Learned estimates of DFT results for possibly hypothetical materials:

| crystal | symmetry | system | functional | remark | result |
|---|---|---|---|---|---|
| Hf3Mn8VSiRu6 | P2/m | - | ML-r²SCAN | - | shear modulus G 93 GPa |
| Ni(ClO4)2 (nickel(II) perchlorate) | R-3 | Ni(O) | ML-r2SCAN with HSE06 band edges | further charges may be stable | ε(+1/0) − E_v 2.1 eV |
| Sc2Si2O7 (scandium pyrosilicate) | P41212 | (101) facet | ML-r²SCAN | - | γ_surf 1.4 J m-2 |
| GaN(0001)–ZrVSi interface | - | - | ML-r2SCAN with HSE06 band edges | this method failed a lab check | barrier height Φ_Bn 0.5 eV |
| β-Al0.5In0.25Ga1.25O3–β-Al0.75In0.25GaO3 heterointerface, strained to β-AlIn0.5Ga0.5O3 (010) | - | - | an ML model of a dielectric-dependent hybrid + spin-orbit coupling | this method failed a lab check | band offset VBM(β-Al0.5In0.25Ga1.25O3) − VBM(β-Al0.75In0.25GaO3) 0.1 eV |
| FeLu/a-ZrO2 | - | - | ML-r²SCAN | a learned potential made the glass; this method failed a lab check | WF_eff 3.6 eV |
| Mg(0001) on top of α-cristobalite-type SiO2(001) | - | - | ML-r2SCAN+rVV10 | this method failed a lab check | separation work 1.7 J m-2 |
| BaSn0.5Ti0.5O3–Ba0.5Ca0.5Sn0.75Ti0.25O3 heterointerface, strained to PrScO3 (001) | - | - | an ML model of a dielectric-dependent hybrid + spin-orbit coupling | this method failed a lab check | band offset CBM(Ba0.5Ca0.5Sn0.75Ti0.25O3) − CBM(BaSn0.5Ti0.5O3) -0.2 eV |
| Sn4Ce2Se5O6 | P4/nmm | - | ML-r²SCAN | - | predicted electronic band gap 0.0 eV |
| Y2PbS4 | Fd-3m | (110) facet | an ML model of the study of adsorption in HSE06 (starting from r2SCAN's structures) | - | HSE06 adsorption energy of H 0.6 eV |
| CoHo2Ge2 | C2/m | - | ML-r²SCAN | 4f levels left out | predicted electronic band gap 0.0 eV |
| CoW | Pmma | (101) facet | ML-r²SCAN | - | γ_surf 3.1 J m-2 |
| C3H16As2N2O8 | C2/c | - | ML-HSE06 | - | high-frequency dielectric constant 2.4 |
| β-(In0.125Ga0.875)2O3–β-(Al0.375Ga0.625)2O3 heterointerface, strained to β-In0.25Ga1.75O3 (001) | - | - | an ML model of a dielectric-dependent hybrid + spin-orbit coupling | this method failed a lab check | band offset VBM(β-In0.25Ga1.75O3) − VBM(β-Al0.75Ga1.25O3) 0.0 eV |
| amorphous Ge20Ga6S55Te19 | - | - | ML-r2SCAN+D3 | a learned potential made the glass | E_form -0.2 eV atom⁻¹ |
| V(110) [Im-3m]/HfS2(0001) [P-3m1] interface | - | - | ML-r2SCAN+rVV10 with HSE06 band edges | this method failed a lab check | barrier height Φ_Bn 0.2 eV |